Machine-learning estimates, not calculations

polar orthorhombic HfO2, complex of silicon in place of one hafnium atom and a nitrogen atom at an interstitial site
functional: estimated HSE06
remark: shallow levels aren't counted
+1/-1 level relative to the VBM: 2.76 eV

Si-I, one P atom in place of a host Si atom and one Mn atom in place of a host Si atom on neighbouring sites
functional: surrogate HSE06
pair binding energy for a Fermi level at the conduction band's bottom: 1.01 eV

β-Ga2O3 (C2/m), S_O-N_i pair
functional: ML-HSE06
remark: shallow levels aren't counted
(+5/+3) level measured from the valence band maximum: 0.87 eV

ZrO2 (P21/c), Cr in interstitial configuration with charge +4, monoclinic
functional: ML-r2SCAN
energy barrier for diffusion (excluding formation): 2.17 eV

wurtzite AlN, Fe on the Al sublattice adjacent to a single Ge atom replacing Al
functional: ML-predicted HSE06
binding energy for Fe_Al(-1) + Ge_Al(-1) → Fe_Al–Ge_Al(-2): -0.07 eV

4H-SiC (P63mc), nearest-neighbour configuration of substitutional Bi on the Si site and a single Pd atom replacing C
functional: ML-HSE06
remark: shallow levels aren't counted
distance of the 0/-1 level below the conduction band: 1.05 eV

cubic BN, first-neighbour pair formed by an interstitial Mn atom and an extra Cl atom between lattice sites
functional: ML-estimated HSE06
remark: shallow levels aren't counted
ε(+1/0) − E_V: 3.74 eV

wurtzite GaN, Mo_Ga-Ga_i complex
functional: ML-predicted HSE06
association energy for Mo_Ga(0) + Ga_i(+1) + e⁻ → Mo_Ga–Ga_i(0): 1.96 eV